Estimated by a model fitted to DFT

crystal  theory  remark  separation work [J m-2]
K(110) [Im3̄m] on a LaRu₂(111) [Fd3̄m] substrate  ML-r2SCAN+rVV10  -  0.7
SrCl₂(110) [Fm3̄m] on a Cu₂HgSiTe₄(110) [I4̄2m] substrate  ML-r2SCAN+rVV10  -  0.4
SrHg(100) [Pm3̄m] on a TbAs(100) [Fm3̄m] substrate  ML-r2SCAN+rVV10  -  1.5
ScPt₃(100) [Pm3̄m] on a PbZrO₃(100) [Pbam] substrate  ML-r2SCAN+rVV10  this method failed a lab check: work of separation  1.3
LaRh₂(111) [Fd3̄m] on a W(111) [Im3̄m] substrate  ML-r2SCAN+rVV10  -  3.9
HgCdTe₂(001) [P4̄m2] [zincblende (100)] on a Ga₂Se₃(010) [Cc] substrate  ML-r2SCAN+rVV10  -  0.3
Fd-3m YRh2(110) on I41/a CaMoO4(001)  ML-r2SCAN+rVV10  this method failed a lab check: work of separation  1.5
Ni₃B(011) [Pnma] on a NiSb(101̄0) [P6₃/mmc] substrate  ML-r2SCAN+rVV10  -  2.6
I4/mmm WSi2(001) on R-3m B6P(0001)  ML-r2SCAN+rVV10  this method failed a lab check: work of separation  3.4
TiRe(100) [Pm3̄m] on a Bi₂Te₂S(0001) [R3̄m] substrate  ML-r2SCAN+rVV10  this method failed a lab check: work of separation  2
Rb₂S(110) [Fm3̄m] on a La₂Hf₂O₇(110) [Fd3̄m] substrate  ML-r2SCAN+rVV10  -  0.6
P63/mmc Re(0001) on Fm-3m PbF2(111)  ML-r2SCAN+rVV10  this method failed a lab check: work of separation  0.9